In contrast, Rh2Ru3Mn3Ca6O21 has an ML-estimated band gap of 0.30 eV. In contrast, F2Xe0.2Sn0.8 has an ML-estimated band gap of 4.51 eV.